Neural-network predictions for materials that may not exist.

[ML-r2SCAN+rVV10] film of SiC(110) [F-43m] on cubic GaAs(111)A, fit 3 (remark: this method failed a lab check): interface separation energy = 2.00 J/m2
[ML-r2SCAN+rVV10] Fm-3m BaTe(100) on C2/c BiVO4(010) (remark: this method failed a lab check): interface separation energy = 0.66 J/m2
[ML-r2SCAN+rVV10] film of orthorhombic CaSc2O4(100) on rhombohedral B6P(10-11) (remark: this method failed a lab check): interface separation energy = 1.35 J/m2
[ML-r2SCAN+rVV10] film of cubic PbSe(100) on cubic Ar(100) (remark: this method failed a lab check): interface separation energy = 0.16 J/m2
[ML-r2SCAN+rVV10] P-31c Ti6O(0001) on Cmcm Hf3AlN(010) (remark: this method failed a lab check): interface separation energy = 4.41 J/m2
[ML-r2SCAN+rVV10] film of body-centered cubic Ta(110) on orthorhombic Ag2BaSnSe4(010) (remark: this method failed a lab check): interface separation energy = 2.51 J/m2
[ML-r2SCAN+rVV10] film of cubic HfO2(110) on cubic Ge(110) (remark: this method failed a lab check): interface separation energy = 1.13 J/m2
[ML-r2SCAN+rVV10] film of hexagonal Hf3Al3C5(0001) on orthorhombic LaGaO3(110) (remark: this method failed a lab check): interface separation energy = 2.34 J/m2
[ML-r2SCAN+rVV10] film of rhombohedral HgIn(01-12) on cubic Si(111) (remark: this method failed a lab check): interface separation energy = 1.87 J/m2
[ML-r2SCAN+rVV10] film of hexagonal ZrNi3(0001) on cubic Ir(111) (remark: this method failed a lab check): interface separation energy = 5.28 J/m2
[ML-r2SCAN+rVV10] Fm-3m Al(110) on P2/c ScNbO4(110), fit 4 (remark: this method failed a lab check): interface separation energy = 1.11 J/m2
[ML-r2SCAN+rVV10] film of rhombohedral Sr3P2O8(01-12) on cubic LaN(100) (remark: this method failed a lab check): interface separation energy = 0.65 J/m2